Values estimated by a neural network for known or invented materials:

When Ca2Au4InSn3 in P-4m2 is calculated with ML-r2SCAN, the absorption of a small sphere in water (700 to 1350 nm) is 6.9 μm²/μm³.
We ran ML-r2SCAN on BaSc4Zn9 in I4/mcm and found that its absorption of a small sphere in water (700 to 1350 nm) is 4.9 μm²/μm³.
We ran ML-r2SCAN on Mg3Au4In in Pm and found that its absorption of a small sphere in water (700 to 1350 nm) is 2.4 μm²/μm³.
We ran ML-r2SCAN on WPd5Pt2 in I4/mmm and found that its absorption of a small sphere in water (700 to 1350 nm) is 2.5 μm²/μm³.
We ran ML-r2SCAN+rVV10 on Ga6As5S in C2/m and found that its absorption of a small sphere in water (700 to 1350 nm) is 5.4 μm²/μm³.
When Nb5H4 in I4/m is calculated with ML-r2SCAN, the absorption of a small sphere in water (700 to 1350 nm) is 5.0 μm²/μm³.
When ZnSnO in P3m1 is calculated with ML-r2SCAN+rVV10, the absorption of a small sphere in water (700 to 1350 nm) is 4.3 μm²/μm³.
When YAg3Pd2 in P6_3/mmc is calculated with ML-r2SCAN, the absorption of a small sphere in water (700 to 1350 nm) is 5.4 μm²/μm³.